Rough figures, taken from calculations and perturbed at random.

For a Sn–Cl defect pair (Sn_Ga–Cl_O) in β-gallium sesquioxide, the approximate hybrid DFT (HSE06) complex binding energy for neutral defects (> 0 is attractive) is -0.7 eV.
According to approximate hybrid DFT (HSE06), the complex binding energy for neutral defects (> 0 is attractive) for an In–C defect pair (In_Ga–C_Ga) in wurtzite gallium mononitride (#186) equals about 0.67 eV.
Approximate hybrid DFT (HSE06) complex binding energy for neutral defects (> 0 is attractive) for a Ca–C defect pair (Ca_Zr–C_O) in monoclinic zirconium(IV) oxide (#14) (remark: the host may rearrange around Ca_Zr(0)): about 4.70 eV.
Method: approximate hybrid DFT (HSE06); property: complex binding energy for neutral defects (> 0 is attractive); structure: a Hf–Al defect pair (Hf_Y–Al_Y) in cubic yttrium sesquioxide; value: 0.6 eV.
For a system consisting of an Y–Si defect pair (Y_Ge–Si_Ge) in alpha-quartz germanium(IV) oxide (#152) (remark: Si_Ge–Y_Ge can rearrange into a lower defect; Y_Ge can rearrange into a lower defect), the approximate hybrid DFT (HSE06) complex binding energy for neutral defects (> 0 is attractive) is 0.04 eV.
The complex binding energy for neutral defects (> 0 is attractive) that approximate hybrid DFT (HSE06) assigns to an O–Si defect pair (O_i–Si_In) in bixbyite diindium trioxide (#206) is 1.28 eV.
The value we adopt for the approximate hybrid DFT (HSE06) complex binding energy for neutral defects (> 0 is attractive) of C on N's site next to Si on N's site in β-Si3N4 (P63/m) is 4.11 eV.
Question: For Hf on Y's site next to interstitial H in cubic Y2O3 (Ia-3), what is the complex binding energy for neutral defects (> 0 is attractive) in approximate hybrid DFT (HSE06)? Answer: about 3.65 eV.
Checked the approximate hybrid DFT (HSE06) complex binding energy for neutral defects (> 0 is attractive) for a La–Ca defect pair (La_Zr–Ca_Zr) in monoclinic zirconium(IV) oxide (#14) (remark: the host may rearrange around Ca_Zr–La_Zr(0); the host may rearrange around Ca_Zr(0)) and got about 0.07 eV.
Density functional theory with approximate hybrid DFT (HSE06) puts the complex binding energy for neutral defects (> 0 is attractive) for a Se–O defect pair (Se_As–O_As) in zinc-blende gallium monoarsenide (#216) (remark: the host may rearrange around O_As–Se_As(0)) at about 1.81 eV.
Estimated complex binding energy for neutral defects (> 0 is attractive) for C on S's site next to C on S's site in 2H-WS2 (P63/mmc) (approximate hybrid DFT (HSE06)): 0.92 eV.
At the approximate hybrid DFT (HSE06) level, the complex binding energy for neutral defects (> 0 is attractive) for Au on Si's site next to Sb on Si's site in diamond cubic Si (Fd-3m) is about 0.89 eV.
If you need the complex binding energy for neutral defects (> 0 is attractive) for Ga on Si's site next to interstitial Li in diamond cubic Si (Fd-3m), approximate hybrid DFT (HSE06) gives about 1.40 eV.
[approximate hybrid DFT (HSE06)] The complex binding energy for neutral defects (> 0 is attractive) for a Zr–Mg defect pair (Zr_Hf–Mg_Hf) in monoclinic hafnium(IV) oxide (#14) is about 0.41 eV.
At the approximate hybrid DFT (HSE06) level, the complex binding energy for neutral defects (> 0 is attractive) for a P–Al defect pair (P_Ge–Al_Ge) in germanium-I is about 1.4 eV.
According to approximate hybrid DFT (HSE06), the complex binding energy for neutral defects (> 0 is attractive) for a vacancy–Cl defect pair (v_Se–Cl_Se) in cubic zinc monoselenide (remark: the host may rearrange around Cl_Se–v_Se(0)) equals 0.6 eV.
